Predictions of a model fitted to DFT for possibly hypothetical materials:

With ML-r2SCAN+rVV10, we obtain for Ag2HgSiTe3S (P21) an effective mass of electrons of 0.167 mₑ. With ML-r2SCAN, we obtain for the (114) surface of IrPt3P2 (I-42d) a γ_surf of 1.36 J/m². With ML-r2SCAN+rVV10, we obtain for Mn3PtS8 (R-3m) (at 300 K) a κL (isotopically pure) of 28.5 W/(m K). With ML-r2SCAN+rVV10, we obtain for Ti14.9La12.6Ta10.7O35.3N26.6 glass (remark: a learned potential made the glass) a formation energy relative to the pure elements of -2.63 eV per atom. Calculations on Cs2BaOsICl7 (Pm) with ML-r2SCAN+rVV10 yield a mh of 5.1 mₑ. With ML-r2SCAN+rVV10, we obtain for YN5 (P21/m) a shear modulus of elasticity of 35.4 GPa. Calculations on the (100) surface of CaMo4Sn12 (Im-3) with ML-r2SCAN yield a work function φ of 4.18 eV. With ML-r2SCAN, we obtain for Na3Y2Tl3As4O12 (P21/c) (T/K = 300) a κL (isotopically pure) of 0.73 W/(m K).